Compound	Symmetry	Case	Theory	Remark	Result
Si₂BAs	Pna2₁, no. 33	Ta_As, in the growth regime where the defect forms most readily	ML-r2SCAN with HSE06 band edges	further charges may be stable	defect formation energy at mid-gap 4.37 eV
Mn₅VGa₆O₁₈	Pbcm, no. 57	-	ML-r2SCAN+U	-	effective mass (holes) 7.0 mₑ
V₁₆Ga₆Cu₇Ru	P6̄m2, no. 187	-	ML-r²SCAN	-	predicted E_g 0.00 eV
VTe₅	Cmcm, no. 63	interchange of one Te atom and one V atom, charge: 0	ML-r2SCAN+rVV10	-	E_f (close antisite pair) 2.04 eV